Machine-learning estimates (not calculations):

orthorhombic CuPt3O4 (space group Cmmm) by ML-r²SCAN (remark: without LO-TO splitting) → highest Γ-point phonon frequency 671 cm⁻¹
triclinic Na3MnAl3Cd2Ni7O24 (space group P1) by ML-r2SCAN+U (remark: without LO-TO splitting) → highest Γ-point phonon frequency 764 cm⁻¹
TcI3 (space group C2/m) by ML-PBEsol+U (remark: without LO-TO splitting) → highest Γ-point phonon frequency 222 cm⁻¹
rhombohedral Ag2GePb4O8 (space group R3c) by ML-r²SCAN (remark: without LO-TO splitting) → highest Γ-point phonon frequency 728 cm⁻¹
triclinic Sc6Sb3Se5S10 (space group P-1) by ML-r2SCAN+rVV10 (remark: without LO-TO splitting) → highest Γ-point phonon frequency 347 cm⁻¹
orthorhombic SmOF (space group Pnma) by ML-r²SCAN (remark: without LO-TO splitting) → highest Γ-point phonon frequency 546 cm⁻¹
monoclinic Sc6GeTe5 (space group C2/m) by ML-r2SCAN+rVV10 (remark: without LO-TO splitting) → highest Γ-point phonon frequency 265 cm⁻¹
CrPd4 (space group I4/m) by ML-r²SCAN (remark: without LO-TO splitting) → highest Γ-point phonon frequency 211 cm⁻¹
AuPuO5 (space group P-1) by ML-r2SCAN+U (remark: without LO-TO splitting) → highest Γ-point phonon frequency 807 cm⁻¹
tetragonal CaSbP2AuO9 (space group P-4) by ML-r²SCAN (remark: without LO-TO splitting) → highest Γ-point phonon frequency 1142 cm⁻¹
monoclinic Sr4Mg2MnCd2Se9 (space group Cc) by ML-r²SCAN (remark: without LO-TO splitting) → highest Γ-point phonon frequency 289 cm⁻¹
rhombohedral Sr2CuO2Cl (space group R-3m) by ML-r²SCAN (remark: without LO-TO splitting) → highest Γ-point phonon frequency 650 cm⁻¹
monoclinic Rb3ErI6 (space group C2) by ML-r2SCAN+rVV10 (remark: without LO-TO splitting) → highest Γ-point phonon frequency 144 cm⁻¹
tetragonal CsYS4 (space group P4/nbm) by ML-r2SCAN+rVV10 (remark: without LO-TO splitting) → highest Γ-point phonon frequency 487 cm⁻¹
Sr6Fe(GaN2)2N3 (space group P21212) by ML-r²SCAN (remark: without LO-TO splitting) → highest Γ-point phonon frequency 681 cm⁻¹
monoclinic YMgAu6 (space group C2/m) by ML-r²SCAN (remark: without LO-TO splitting) → highest Γ-point phonon frequency 196 cm⁻¹
rhombohedral KScS2 (space group R-3m) by ML-r²SCAN (remark: without LO-TO splitting) → highest Γ-point phonon frequency 331 cm⁻¹
double perovskite Sr2AlNbO6 by ML-r²SCAN (remark: without LO-TO splitting) → highest Γ-point phonon frequency 855 cm⁻¹
monoclinic Rb2Pb2Se3 (space group C2/c) by ML-r²SCAN (remark: without LO-TO splitting) → highest Γ-point phonon frequency 170 cm⁻¹
SrCa2Sc2TaN9 (space group Cm) by ML-r²SCAN (remark: without LO-TO splitting) → highest Γ-point phonon frequency 1603 cm⁻¹
trigonal BiWCrO6 (space group P-31c) by ML-r2SCAN+U (remark: without LO-TO splitting) → highest Γ-point phonon frequency 795 cm⁻¹
tetragonal La2W3O12 (space group P-421m) by ML-r²SCAN (remark: without LO-TO splitting) → highest Γ-point phonon frequency 1004 cm⁻¹
orthorhombic BiSiTaO6 (space group Pna21) by ML-HSE06 (remark: without LO-TO splitting) → highest Γ-point phonon frequency 1040 cm⁻¹
Sc3V2BiO9 (space group C2/c) by ML-r2SCAN+U (remark: without LO-TO splitting) → highest Γ-point phonon frequency 711 cm⁻¹
rhombohedral Ag2TiV6O18 (space group R-3) by ML-r²SCAN (remark: without LO-TO splitting) → highest Γ-point phonon frequency 1013 cm⁻¹
monoclinic RaFe3O(PO4)3 (space group P21/m) by ML-r2SCAN+U (remark: without LO-TO splitting) → highest Γ-point phonon frequency 1181 cm⁻¹
Ba2SnO4 (space group I4/mmm) by ML-r²SCAN (remark: without LO-TO splitting) → highest Γ-point phonon frequency 598 cm⁻¹
SrMgTe2 (space group I4/mcm) by ML-HSE06+D3 (remark: without LO-TO splitting) → highest Γ-point phonon frequency 293 cm⁻¹
AlPtAsO6 (space group C2/c) by ML-r2SCAN+U (remark: without LO-TO splitting) → highest Γ-point phonon frequency 770 cm⁻¹
orthorhombic NiTiO3 (space group Pnma) by ML-r²SCAN (remark: without LO-TO splitting) → highest Γ-point phonon frequency 739 cm⁻¹
tetragonal CaRh2Zn9 (space group I41/amd) by ML-r²SCAN (remark: without LO-TO splitting) → highest Γ-point phonon frequency 249 cm⁻¹
Ca2MoWO6 (space group C2/m) by ML-r2SCAN+U (remark: without LO-TO splitting) → highest Γ-point phonon frequency 779 cm⁻¹